{"formula": "(110) orthorhombic TaTiF7 surface", "sg": "Pnnm, no. 58", "case": "from the bulk band edges", "xc": "ML-r2SCAN+U", "ionization potential [eV]": 5.07}
{"formula": "Nb3Te on GaN(0001)", "xc": "ML-r2SCAN with HSE06 band edges", "remark": "this method failed a lab check", "electron barrier [eV]": 0.64}
{"formula": "Y3Ge5 on AlN(10-10)", "xc": "ML-DFT-r2SCAN", "interface energy [J/m²]": 1.41}
{"formula": "PbHfO3/KNbO3 on a (001) PbSnO3 substrate", "xc": "an ML model of a dielectric-dependent hybrid + SOC", "remark": "this method failed a lab check", "electron barrier from the first layer into the second [eV]": -1.23}
{"formula": "glassy Y2O3–SiO2 (35.1 mol% Y2O3, 64.9 mol% SiO2)", "xc": "ML-r2SCAN+rVV10", "remark": "a learned potential made the glass", "formation energy [eV/atom]": -3.46}
{"formula": "triclinic Al2TiMg3TeO10", "sg": "P-1, no. 2", "xc": "ML-DFT-r2SCAN", "estimated band gap [eV]": 2.75}
{"formula": "β-Al0.5In0.5GaO3/β-Al0.75In0.25GaO3 on β-Sc2O3(−201)", "xc": "an ML model of a dielectric-dependent hybrid + SOC", "remark": "this method failed a lab check", "hole barrier from the first layer into the second [eV]": 0.33}
{"formula": "NiMoCr2N4", "sg": "R-3m", "xc": "ML-DFT-HSE06", "estimated band gap [eV]": 0.05}
{"formula": "hexagonal AlPtTi", "sg": "P6_3/mmc, no. 194", "xc": "ML-DFT-PBEsol", "bulk modulus [GPa]": 176}
{"formula": "trigonal silver hexafluorophosphate (AgPF6)", "sg": "P-31c, no. 163", "xc": "ML-DFT-r2SCAN", "electronic permittivity": 2.11}
{"formula": "rhombohedral Ga10CdAl4Se3S4", "sg": "R3m, no. 160", "case": "Al_S", "xc": "ML-DFT-HSE06", "remark": "further charges may be stable", "transition level above valence band (0/-1) [eV]": 0.39}
{"formula": "(0001) hexagonal Zr3Mg3Sc surface", "sg": "P6_3/m, no. 176", "xc": "ML-DFT-r2SCAN", "surface energy [J/m²]": 1.26}
{"formula": "PdSn3 deposited on H-terminated diamond(001)", "xc": "ML-DFT-r2SCAN", "interface energy [J/m²]": 0.70}
{"formula": "rhombohedral VHSe2", "sg": "R3m, no. 160", "xc": "ML-DFT-HSE06", "electronic permittivity": 11.6}
{"formula": "a-SiO2/a-HfO2 interface with Cs–Zr oxide interlayer (cation ratio 50:50)", "xc": "ML-DFT-r2SCAN", "remark": "a learned potential made the glass; this method failed a lab check; the HfO2 is largely crystalline", "threshold shift [V]": -1.140}
{"formula": "monoclinic ZnSe2O3·2H2O", "sg": "P2_1/c, no. 14", "xc": "ML-r2SCAN+D4", "remark": "without LO-TO splitting", "highest zone-center phonon frequency [cm⁻¹]": 3680}